Estimates, from a fitted model

For each compound: ML-estimated direct gap [eV]; ML-estimated band gap energy [eV]; ML-estimated volume per atom [Å³/atom]
SnS0.997Cl0.003: 1.32 1.12 24.4
BeSiNP: 2.65 2.71 11.86
Li0.099Na0.001MnO2: 1.59 1.26 10.24
Si6O5As4Br2: 2.99 2.61 21.1
Sn0.98Fe0.02Te: 0.08 0.23 31.5
Sc3AgGeS7 (P63, no. 173): 2.49 2.12 19.76